| Formula | Method | Remark | Electron injection barrier [eV] |
|---|---|---|---|
| TaB/c-BN(001) interface | ML-r2SCAN with HSE06 band edges | this method failed a lab check | 2.90 |
| ScSe/3C-SiC(001) interface | ML-r2SCAN with HSE06 band edges | this method failed a lab check | 0.47 |